Machine-learning estimates, not calculations

Crystal, System, Theory, "Complex binding energy, Zn_Si(-2) + Zr_Si(0) → Zn_Si–Zr_Si(-2) [eV]"
α-quartz SiO2, Zn_Si-Zr_Si complex, ML-HSE06, 0.04